Surrogate-model predictions

- Cu₃TaSe₄(110)/La₂Si₂O₇(011) junction: ML-predicted r2SCAN+rVV10 work of interfacial separation 0.89 J/m²
- PaAs(100)/Pt(110) junction: ML-predicted r2SCAN+rVV10 work of interfacial separation 4.63 J/m²
- Hf₂Si(101)/CoB(001) junction: ML-predicted r2SCAN+rVV10 work of interfacial separation 4.31 J/m²
- YPt₃(110)/BaWO₄(001) junction: ML-predicted r2SCAN+rVV10 (remark: this method failed a lab check: work of separation) work of interfacial separation 1.06 J/m²
- NdS(100)/ZrGe(001) junction: ML-predicted r2SCAN+rVV10 work of interfacial separation 1.36 J/m²
- Fm-3m Ir(111) on Pmmn RuB2(100): ML-predicted r2SCAN+rVV10 work of interfacial separation 4.71 J/m²
- Zn(0001)/CuBr(110) junction: ML-predicted r2SCAN+rVV10 (remark: this method failed a lab check: work of separation) work of interfacial separation 0.6 J/m²
- V₃B₂(201)/Ag₃PO₄(110) junction: ML-predicted r2SCAN+rVV10 (remark: this method failed a lab check: work of separation) work of interfacial separation 2.93 J/m²
- HoTl(111)/V₆C₅(0001) junction: ML-predicted r2SCAN+rVV10 work of interfacial separation 3.54 J/m²
- Pnma FeB(110) on Fm-3m GdSb(100): ML-predicted r2SCAN+rVV10 work of interfacial separation 2.32 J/m²
- SrPd₂(111)/MgBr₂(0001) junction: ML-predicted r2SCAN+rVV10 (remark: this method failed a lab check: work of separation) work of interfacial separation 0.47 J/m²
- Na(110) on ZnF2(100) (rutile structure): ML-predicted r2SCAN+rVV10 (remark: this method has passed no lab check, and failed one on pairs that react) work of separation (WoS) 1.13 J/m²